{"compound": "crystalline Cd3Zr on top of a-HfO2", "method": "ML-DFT-r2SCAN", "remark": "a learned potential made the glass", "unrelaxed W_sep [J m⁻²]": 2.02}
{"compound": "Ni3Re on top of a-Al2O3, interfacial oxygen 4.5 nm⁻²", "method": "ML-DFT-r2SCAN", "remark": "a learned potential made the glass", "unrelaxed W_sep [J m⁻²]": 2.07}
{"compound": "Al3Cu on top of a-ZrO2", "method": "ML-DFT-r2SCAN", "remark": "a learned potential made the glass", "unrelaxed W_sep [J m⁻²]": 1.96}
{"compound": "Tc3Cr on top of a-ZrO2", "method": "ML-DFT-r2SCAN", "remark": "a learned potential made the glass", "unrelaxed W_sep [J m⁻²]": 2.82}